Machine-learning estimates, not calculations

| Crystal | Method | Remark | Result |
|---|---|---|---|
| TbAs(100)/InP(100) interface | ML-estimated r2SCAN+rVV10 | this method failed a lab check: work of separation | ideal work of separation (W$_{sep}$) 1.2 J m⁻² |
| CuInSe$_2$(103)/CuAlSe$_2$(103) interface | ML-estimated r2SCAN+rVV10 | - | ideal work of separation (W$_{sep}$) 1.3 J m⁻² |
| NiSb(10$\bar{1}$1)/ScAs(100) interface | ML-estimated r2SCAN+rVV10 | - | ideal work of separation (W$_{sep}$) 1.7 J m⁻² |
| Fe(110)/W$_5$Si$_3$(100) interface | ML-estimated r2SCAN+rVV10 | - | ideal work of separation (W$_{sep}$) 3.1 J m⁻² |
| LaMg$_2$(111)/ilmenite-type CaSnO$_3$(01$\bar{1}$2) interface | ML-estimated r2SCAN+rVV10 | this method failed a lab check: work of separation | ideal work of separation (W$_{sep}$) 2.5 J m⁻² |
| Ni(111)–B$_2$O$_3$(01$\bar{1}$1) interface | ML-estimated r2SCAN+rVV10 | this method failed a lab check: a work of adhesion's change between two substrates | separation work 0.6 J m⁻² |
| NiB(010)/Ta(100) interface | ML-estimated r2SCAN+rVV10 | - | ideal work of separation (W$_{sep}$) 4.6 J m⁻² |
| InPO$_4$(011)/Ta$_3$N$_5$(110) interface | ML-estimated r2SCAN+rVV10 | - | ideal work of separation (W$_{sep}$) 1.4 J m⁻² |
| Fm-3m Pt(111) on F-43m AlSb(111)A | ML-estimated r2SCAN+rVV10 | this method failed a lab check: work of separation | ideal work of separation (W$_{sep}$) 3 J m⁻² |
| Nb$_3$Si(100)/ZnGa$_2$S$_4$(100) interface | ML-estimated r2SCAN+rVV10 | this method failed a lab check: work of separation | ideal work of separation (W$_{sep}$) 2.5 J m⁻² |
| Fm-3m K2S(111) on Cmc21 Ge2ON2(010) | ML-estimated r2SCAN+rVV10 | - | ideal work of separation (W$_{sep}$) 1.1 J m⁻² |
| Pnma HfSi(001) on P6/mmm YGa2(0001) | ML-estimated r2SCAN+rVV10 | - | ideal work of separation (W$_{sep}$) 2.2 J m⁻² |